Calculated results with some random noise added

Task: estimate the approximate HSE06 result for the Ga_Hf-Mg_Hf complex in Hf0.5Zr0.5O2 in hafnia's polar orthorhombic form, with Hf and Zr in alternate (001) planes.
Answer: pair binding energy at total charge -3 -0.21 eV

Task: estimate the approximate HSE06 result for Zr substituting for Si in the first coordination shell of Mg substituting for Si in α-quartz SiO2.
Answer: complex binding energy for total charge -2 0.05 eV

Q: What does approximate HSE06 give for a complex of substitutional As on the Si sublattice and Be at a Si site in 4H-SiC?
A: The binding energy associated with As_Si(+1) + Be_Si(-1) → As_Si–Be_Si(0) is 0.38 eV.

Q: What does approximate HSE06 give for a vacancy on the O sublattice as a nearest neighbour of F at a site normally held by O in litharge-type SnO?
A: The binding energy for all-neutral constituents is -0.08 eV.

Task: estimate the approximate HSE06 result for Ti on the Hf sublattice immediately neighbouring the Al_Hf substitutional defect in polar orthorhombic HfO2 (remark: Al_Hf–Ti_Hf(-8) may not be converged; some electrons of Al_Hf–Ti_Hf(-8) may be the host's own).
Answer: binding energy for Al_Hf(-1) + Ti_Hf(-2) + 5 e⁻ → Al_Hf–Ti_Hf(-8) 0.48 eV

Q: What does approximate HSE06 give for the nearest-neighbour configuration of the F-on-S substitution and Re substituting for Mo in bulk 2H-MoS2 (remark: the donor level of Re_Mo is probably too deep)?
A: The binding energy (positive if they attract) (between neutral defects) is 0.59 eV.

Q: What does approximate HSE06 give for the 1NN complex of N on the O sublattice with a single F atom replacing O in rhombohedral LaAlO3?
A: The pair binding energy at total charge +1 is 0.03 eV.

Q: What does approximate HSE06 give for H at an interstitial site as a nearest neighbour of Re at a site normally held by W in 2H-WS2 (space group P63/mmc) (remark: the donor level of Re_W is probably too deep)?
A: The binding energy evaluated at the conduction band's bottom is 0.71 eV.

Task: estimate the approximate HSE06 result for the Al_In-Ga_In complex in bixbyite In2O3 (space group Ia-3).
Answer: energy gain upon Al_In(0) + Ga_In(0) → Al_In–Ga_In(0) -0.56 eV

Q: What does approximate HSE06 give for the Ge_Al-O_N complex in wurtzite AlN?
A: The binding energy of the pair in charge state -2 is 1.34 eV.

Task: estimate the approximate HSE06 result for one H atom in an interstitial position and a single Be atom replacing Ga on neighbouring sites in zinc-blende GaAs.
Answer: fixed-charge binding energy (q = 0) 0.37 eV

Task: estimate the approximate HSE06 result for C in place of one P atom next to a Sn_In substitution in zinc-blende InP (space group F-43m).
Answer: neutral complex dissociation energy 2.03 eV

Q: What does approximate HSE06 give for C substituting for N and the Hf-on-Si substitution side by side in β-Si3N4?
A: The fixed-charge binding energy (q = +1) is -0.27 eV.

Q: What does approximate HSE06 give for the first-neighbour pair formed by one P atom in place of a host Ge atom and As at a site normally held by Ge in germanium?
A: The stabilization energy of the pair in As_Ge(+1) + P_Ge(+1) → As_Ge–P_Ge(+2) is -0.75 eV.

Task: estimate the approximate HSE06 result for the O vacancy with Zr substituting for Y as its nearest neighbour in bixbyite Y2O3.
Answer: binding energy of the pair in charge state 0 -0.07 eV

Task: estimate the approximate HSE06 result for the Ca_Al-Cu_i complex in alpha-Al2O3 (remark: Ca_Al–Cu_i(+3) may not be converged).
Answer: binding energy of the pair in charge state +3 -0.09 eV